Surrogate-model predictions

At the ML-estimated r²SCAN+rVV10 level, the Pt$_{3}$Sn(111)/WSi$_{2}$(101) interface (remark: this method has passed no lab check, and failed one on pairs that react) shows a work of interfacial separation per unit area of 3.3 J/m².
According to ML-estimated r²SCAN+rVV10, δ-Ni$_{2}$Si(001) with an orthorhombic Ag$_{3}$Sn(001) overlayer has an interface separation energy of 2.59 J/m².
According to ML-estimated r²SCAN+rVV10, P-3m1 SrZn2P2(10-11) on I4/mmm Ca4P2O(110) has an interface separation energy of 1 J/m².
According to ML-estimated r²SCAN+rVV10, Re(0001) on Zr-ended ZrB2(0001) (aluminium diboride structure) (remark: this method has passed no lab check, and failed one on pairs that react) has a work of interfacial separation per unit area of 4.93 J/m².